1. glassy Al25.5Mg12.7Na7.3O54.5: ML-r²SCAN (remark: a learned potential made the glass) static relative permittivity εr 8.3
2. VMnLa2O6 [P3, trigonal]: ML-r²SCAN bulk modulus B 150 GPa
3. Ca3TeSeO [C2/c]: ML-r²SCAN electron effective mass m* 0.51 m0
4. Cu3PSe4 [Pmn21], interstitial H: an ML model of the study of a defect (r2SCAN, against HSE06's band edges) (remark: further charges may be stable) ΔEf of the defect at midgap under optimal growth conditions for its formation 1.68 eV
5. (101) Y2S3 surface [C2/m, monoclinic], from the bulk band edges: ML-HSE06 ionization potential 6.29 eV
6. RbVO2(SeO4)·3H2O [P21]: ML-r²SCAN electron effective mass m* 6.7 m0
7. diamond(111) covered by zirconium monosilicide: ML-r2SCAN with HSE06 band edges (remark: this method failed a lab check) ΦBn 4.08 eV
8. Cu4RuS4 [I-42m]: ML-r²SCAN bulk modulus B 93 GPa